1. Pt3Ga on ZnO(000-1): ML-r2SCAN with HSE06 band edges (remark: this method failed a lab check) electron injection barrier 0.17 eV